# Machine-learning estimates for possibly hypothetical materials (not first-principles results)

When TiPdSi (F-43m) is calculated with ML-r2SCANh, the magnetic moment is 0.00 μB/atom. When Ba3Au8 (Immm) is calculated with ML-r2SCAN, the absorption cross section per particle volume (C_abs/V) for a small sphere immersed in water, 700 to 1350 nm is 8.0 μm²/μm³. We ran ML-r2SCAN on orthorhombic Rb₂MoO₄ (Pnma) and found that its ε_0 − ε_∞ is 4.3. When cubic TiNiZnBi (F4̄3m) is calculated with ML-r2SCAN, the interband contribution to ε_2 at 3 eV is 20. When tetragonal La₂Cu₃ZnTi₄ (P4̄m2) is calculated with ML-r2SCAN, the absorption cross section per particle volume (C_abs/V) for a small sphere immersed in water, 400 to 700 nm is 17 μm²/μm³. We ran ML-r2SCAN on monoclinic Sc₄Ti₂Ga₃N₃ (C2/c) and found that its DOS at E_F is 0.36 per eV per atom. When tetragonal K₅AgO₂S (P4/mmm) is calculated with ML-r2SCAN+rVV10, the electron effective mass for density of states calculations is 1.8 m₀. When Mg2ZrO4 (Ccc2) is calculated with ML-r2SCAN shifted to the HSE06 gap, the index of refraction along c at a wavelength of 589 nm is 1.9.